Learned estimates of DFT results for possibly hypothetical materials (not calculations)

When the GaN/In0.3125Al0.25Ga0.4375N interface, coherently strained to (10−10)-oriented GaN is calculated with ML-HSE06+SOC (remark: this method failed a lab check), the barrier height for electrons going from GaN to In0.3125Al0.25Ga0.4375N is -0.49 eV.

We ran ML-r2SCAN on AuTeZr in P-4m2 and found that its estimated electronic band gap is 0.00 eV.

When an amorphous SiO2–HfO2 dielectric stack whose gallium oxide interlayer contains 10.9×10¹⁴ cations per square centimetre is calculated with ML-r2SCAN (remark: a learned potential made the glass; this method failed a lab check; the HfO2 is largely crystalline), the ΔVt is 0.134 V.

When a dilute Sb solute in Ir in Fm-3m is calculated with ML-r2SCAN, the heat of solution ΔH_sol from the pure element is 1.31 eV.

We ran ML-r2SCAN on Na4Ga3Si3O12I in R-3m (at 300 K) and found that its lattice thermal conductivity κ_l in the absence of isotopic disorder is 2.11 W m-1 K-1.

When Zn in W at 700 K is calculated with ML-r2SCAN, the ΔG_seg (bulk → GB) is -0.90 eV.

We ran ML-r2SCAN+rVV10 on C2H5N3NaO4PS in P-1 and found that its valence-band hole effective mass is 12.1 m0.

We ran ML-r2SCAN+rVV10 on Pm-3m HoHg(110)/Cmcm YGe(010) (remark: this method failed a lab check) and found that its work of separation per unit area is 1.91 J/m^2.

We ran ML-PBEsol on TaW31 in Fm-3m and found that its modulus of elasticity in shear is 157 GPa.

When Be2MgTe4Zn in Pc is calculated with ML-r2SCAN+rVV10, the valence-band hole effective mass is 0.60 m0.

When Sr2TiTeO6 in C2 is calculated with ML-r2SCAN+U, the CBM effective mass is 1.37 m0.

When AlBrO4 (100) in F-43m is calculated with ML-r2SCAN, the ionisation energy is 7.56 eV.

We ran ML-r2SCAN on the (010) surface of Na3GdI2Cl4 in P21/c and found that its ionisation energy is 6.58 eV.

We ran ML-r2SCAN, quasi-harmonic to first order on InLa2Se in R-3m and found that its direction-averaged linear expansion coefficient α_L(300 K) computed with the r2SCAN functional is 11.0 10⁻⁶/K.

We ran an ML model of a learned potential on amorphous Ga30Sb30S35Te5 and found that its mass density is 4.62 g cm⁻³.

We ran ML-r2SCAN+rVV10 on (GeO2)0.701(In2O3)0.299 glass (remark: a learned potential made the glass) and found that its modulus of elasticity in tension is 88 GPa.